All values below are estimates from a machine-learned model of what the named method would give, not calculations or measurements. Some random noise has been added.

We report the surrogate HSE06 association energy for neutral defects (energy cost of separating the pair) for a nearest-neighbor Pd_Ge–As_Ge pair in zinc-blende GeSi (alloy with ordered site occupancy) as 1.3 eV.
Property: trap binding energy (last interstitial only, all species neutral, positive if trapped); system: Au at an interstitial site added to a complex of one vacancy and one C on adjoining lattice sites in diamond-cubic Ge (Fd-3m); surrogate HSE06 value: 4.92 eV.
The predicted E_bind (isolated defects minus complex) for neutral defects for a Cd–vacancy defect pair (CdSi–VSi) in zinc-blende Si0.5Ge0.5 (F-43m, no. 216, an ordered alloy), using surrogate HSE06, is 1.6 eV.
Surrogate HSE06 | interstitial Cl attached to the S3V cluster in diamond-cubic Ge (Fd-3m) | interstitial trapping energy (energy before capture minus energy after, neutral charge states throughout) | about 3.3 eV
Turning to a Cu(i)-N(Si) pair in zincblende SiGe (ordered mixed crystal), the surrogate HSE06 complex binding energy (neutral defects, isolated defects minus complex) amounts to about 0.9 eV.
This section concerns the defect in diamond cubic Si (Fd-3m) made by adding interstitial Ta to a single P4V defect (remark: all defects neutral), whose stepwise interstitial binding energy in surrogate HSE06 is 2.0 eV.
Estimated binding energy of the complex (energy cost of separating the pair) for neutral pair from neutral constituents for In on Si's site next to Zn on Si's site in diamond cubic Si (Fd-3m) (surrogate HSE06): about 1.0 eV.
The surrogate HSE06 functional places the total binding energy (energy released on assembling the neutral cluster from isolated neutral defects) for a monovacancy with two P and one S substituted in its first shell in diamond cubic Si (Fd-3m) at 6.1 eV.
